A fitted model's guesses for real and hypothetical materials (not calculations).

Crystal; Symmetry; System; Functional; Remark; Result
melt-quenched amorphous germanium-antimony-tellurium-sulfur (19 at.% Ge, 29 at.% Sb, 32 at.% Te and 20 at.% S); -; -; ML-r²SCAN+rVV10; a learned potential made the glass; volumetric mass density 5.18 g cm⁻³
melt-quenched amorphous Hf₁₂.₄B₁₂Al₇.₁Y₆O₆₂.₅; -; -; ML-r²SCAN with HSE06's shift; "a learned potential made the glass; this method failed a lab check"; predicted Tauc optical gap 5.93 eV
Rb₁₂SiSe₃F₁₀; Im3̄m; -; ML-HSE06; -; predicted VBM–CBM gap 3.31 eV
hafnium rhenium arsenide (Hf₉Re₄As); P6₃/mmc; (213̄0) slab; ML-r2SCAN; -; work function φ 3.38 eV
PtIr3; P63/mmc; (10-13) surface; ML-r2SCAN; -; work function φ 5.46 eV
Cr₂Re₂B₃Mo₃C; P2₁/m; -; ML-r2SCAN; -; room-temperature resistivity 59 uOhm cm
melt-quenched amorphous Si₁₇.₆B₁₅Sr₄.₉O₆₂.₅; -; -; ML-r²SCAN+rVV10; a learned potential made the glass; energy of formation ΔE_f -2.86 eV per atom
MoLiSbO₆; Pna2₁; (010) slab, from the bulk band edges; ML-HSE06; -; ionization energy 9.37 eV
melt-quenched amorphous B₂₇.₂Al₁₀.₅Ba₂.₈O₅₉.₄; -; -; ML-r²SCAN+rVV10; a learned potential made the glass; energy of formation ΔE_f -2.78 eV per atom
H29C29N2O5; P21; -; ML-r2SCAN; without LO-TO splitting; top zone-centre optical mode 3343 1/cm
AcCl3; P63/m; Zr on Ac's site; ML-HSE06; further charges may be stable; (0/+1) level relative to the valence band maximum 3.37 eV
rhodium selenide (Rh₃Se₈); R3̄; -; ML-r2SCAN; -; room-temperature resistivity 158 uOhm cm